Neural-network predictions for known or invented materials (not simulated directly)

Crystal, Symmetry, System, Theory, E_f (unrelaxed) [eV]
monoclinic Mg2V2O7, "C2/c, no. 15", "neutral O monovacancy (v_O), O-rich", ML-r²SCAN, 5.5
monoclinic Sr2Pt2Bi, "C2/c, no. 15", "neutral Bi monovacancy (VBi), Bi-rich", ML-r²SCAN, 2.52
monoclinic PSiS, "C2/m, no. 12", "neutral S monovacancy (VS), S-rich", ML-r2SCAN+rVV10, 3.00
tetragonal SnCuGa5, "P4/mmm, no. 123", "neutral Sn monovacancy (VSn), Sn-rich", ML-r²SCAN, 0.56